Machine-learning estimates, not calculations

{"formula": "tantalum dioxide (101) on a tin dioxide (101) substrate", "xc": "surrogate r2SCAN+rVV10", "remark": "this method failed a lab check: work of separation", "work of separation W_sep [J m-2]": 3.8}